* a-Si19Ta15.6O42.5N22.9: an ML model of a learned potential density 5.0 g/cm³
* a-ScTeSe (atomic ratio Sc:Te:Se = 32:29:39): an ML model of a learned potential density 4.6 g/cm³
* a-GeSiTe (atomic ratio Ge:Si:Te = 10:17:73): an ML model of a learned potential density 4.8 g/cm³
* amorphous Te32Sb32S36: an ML model of a learned potential density 4.9 g/cm³